Surrogate-model predictions

| formula | space group | system | theory | remark | result |
|---|---|---|---|---|---|
| monoclinic ZrO$_2$ | P2$_1$/c | Ti on the Zr site paired with a vanadium interstitial defect | ML-estimated hybrid DFT (HSE06) | shallow levels aren't counted | transition level above valence band (+1/0) 3.5 eV |
| 3C-SiC | - | nearest-neighbour pair of a single Ga atom replacing Si and substitutional Ga on the Si site | ML-HSE06 | shallow levels aren't counted | -1/-2 level relative to the VBM 0.93 eV |
| bixbyite In2O3 | - | extra, interstitial iron atom beside hafnium replacing an indium atom | estimated HSE06 | shallow levels aren't counted | (+3/+2) level measured from the valence band maximum 1.55 eV |
| theta-Al2O3 | C2/m | Nb in place of one Al atom next to a H interstitial | ML-HSE06 | shallow levels aren't counted | ε(+3/+1) referenced to the valence band edge 2.61 eV |
| bulk 2H-WS2 | - | nearest-neighbor pair of Ti in place of one W atom and Ba at a W site | ML-predicted HSE06 | shallow levels aren't counted | transition level above valence band (-1/-2) 0.85 eV |
| polar orthorhombic HfO2 | - | Be_Hf-Cd_Hf pair | ML-HSE06 | shallow levels aren't counted | ε(+1/0) − E_V 0.7 eV |
| α-quartz SiO2 | P3221 | nearest-neighbor pair of the oxygen vacancy and yttrium replacing a silicon atom | ML-predicted HSE06 | shallow levels aren't counted | thermodynamic +1/-1 level above the valence band 4.46 eV |
| wurtzite AlN | - | Mn occupying one Al site directly beside an interstitial Li atom | ML-predicted HSE06 | shallow levels aren't counted | (+2/+1) level measured from the valence band maximum 0.7 eV |
| zinc-blende SiGe | F-43m | 1NN complex of an extra Li atom between lattice sites with an extra Mn atom between lattice sites, an ordered alloy | estimated HSE06 | shallow levels aren't counted | ε(+2/+1) − E_V 0.52 eV |
| MgO | Fm-3m | complex of In on the Mg site and a Ti_Mg substitution | ML-estimated HSE06 | shallow levels aren't counted | location of ε(+3/+2) above the valence band edge 2.65 eV |
| rutile SnO2 | P42/mnm | first-neighbour pair formed by an interstitial H atom and the Cu interstitial | surrogate HSE06 | shallow levels aren't counted | transition level above valence band (+3/+2) 1.09 eV |
| alpha-GaN | - | Si on Ga's site next to W on Ga's site | ML-predicted HSE06 | shallow levels aren't counted | transition level for +2/+1 relative to the VBM 2.45 eV |
| In0.5Ga0.5As, with In and Ga in alternate (001) planes (the real alloy is mostly random) | - | complex of Y in place of one In atom and an In vacancy | ML-HSE06 | shallow levels aren't counted | -1/-2 level relative to the VBM 0.45 eV |
| silicon | - | Zn on Si's site next to interstitial Cl | ML-predicted HSE06 | shallow levels aren't counted | ε(0/-1) above the valence band maximum 0.48 eV |
| diamond | - | interstitial Na next to interstitial Na | ML-estimated HSE06 | shallow levels aren't counted | transition level above valence band (+2/0) 4.46 eV |
| β-Si3N4 | - | complex of substitutional Sb on the Si sublattice and the Si vacancy | ML-estimated HSE06 | shallow levels aren't counted | position of the 0/-1 level above the VBM 1.27 eV |
| h-BN | P63/mmc | C on B's site next to interstitial vanadium (V, which isn't a vacancy) | ML-predicted HSE | shallow levels aren't counted | (0/+1) charge transition level above the VBM 3.7 eV |
| zinc-blende InP | - | interstitial Na beside a S_P substitution | ML-HSE06 | shallow levels aren't counted | +2/0 thermodynamic level (from VBM) 1.32 eV |
| β-Ga2O3 | - | Na_Ga substitution paired with a Ga interstitial | ML-HSE06 | shallow levels aren't counted | E(+3/+2) − E_VBM 0.16 eV |